Estimates, from a fitted model

For each compound: ML-estimated thermal conductivity [W/(m K)]; ML-estimated melting point [K]; ML-estimated formation energy [eV/atom]
Bi₂CdSe₄ | 0.78 1040 -0.41
BiLiCs₂Br₆ | 0.271 833 -1.50
CoPH16IO10 | 1.17 542 -1.12
AgGaOS | 1.21 1247 -1.04
RbGaSe₂ (R3m, No. 160) | 1.30 1041 -1.12
PbBr4 | 0.55 394 -0.56
Zr₃Sm₈Ca₃S₆N₁₀ | 2.81 2110 -2.03
PdSbV | 3.37 1287 -0.34
Al0.05Cr2Cd0.95Se3.93 (Fd-3m) | 2.85 1461 -0.73
Cs2BeS8Ge3 | 0.95 996 -0.90
Mg₄CeP₁₂ | 3.02 1276 -0.62
PdCl₁.₆₆O₀.₃₄ | 2.63 660 -0.59
Ga₀.₉₅B₀.₀₅N | 34.2 2096 -0.73
IrSn₁.₆₉Se₀.₃₁ | 6.4 1500 -0.38
Ga₁.₉₆Cu₀.₀₄O₃ | 11.8 1993 -2.24
TbOSbSe₂ | 1.54 1337 -1.73
Au₂Ru | 42.3 1496 0.22
TiSr₃O | 1.12 1248 -1.16
In₅RbS₈ (C2/m, No. 12) | 1.46 1246 -0.88
TmBr₃ (thulium(III) bromide) | 1.31 1174 -2.16
SiPtS₄ | 16.7 1152 -0.58
Nd₃HC₂Cl₂ | 2.34 1471 -1.36
CuVS₂ | 1.65 1397 -0.84
Bi₃Cr | 6.8 734 0.01